Estimates, from a fitted model

ML-estimated atomic volume Ω [Å^3]
RbTiH4C6O (Pccn, No. 56) = 12.93
O8 Pd1 Sr6 (Fm-3m, No. 225) = 15.72
Na5NiAs2 = 23.3
As1 F6 P1 S7 = 20.3
H16 Ho2 Mo3 O20 = 10.44
EuMg3ZrN3.96P0.04 = 13.15
Hf2.82Tm0.18P2 = 17.91
P-1 Li2OsN3I3O5 = 21.3
H8C4SeNClO2 = 10.65
Ba3 Ir1 K1 O6 = 17.05
F4 Te2 Y3 = 20.1
Ge4 Ni3 = 14.13
SrMo4O9 = 11.95
Nd3 O13 Ru3 V1 = 12.60
S2 Sc1 = 19.68
F8 H8 Li5 O5 Ta2 = 9.09